Task: estimate the ML-r2SCAN meta-GGA result for Sc2ZnB2O7 (P21/m).
Answer: hole mass (along c) 4.0 m_e

Task: estimate the ML-r²SCAN+U result for SrMn₃(CO₃)₄ (R32, no. 155).
Answer: hole mass (along c) 8.6 m_e